Surrogate-model predictions

Sr(001) in contact with LiF(001) by ML-predicted r2SCAN+rVV10 (remark: this method failed a lab check: a work of adhesion's change between two substrates) => work of separation 0.24 J/m²
Ir(111) in contact with Al-terminated AlB2(0001) by ML-predicted r2SCAN+rVV10 (remark: this method has passed no lab check, and failed one on pairs that react) => work of separation 5.09 J/m²
Im-3m V(100) on P-3m1 SrZn2P2(0001) by ML-predicted r2SCAN+rVV10 (remark: this method failed a lab check: work of separation) => work of separation 2.81 J/m²
Sr3BiN(110) [Pm-3m] on top of GaF3(01-12) [R-3c] by ML-predicted r2SCAN+rVV10 => work of separation 1.08 J/m²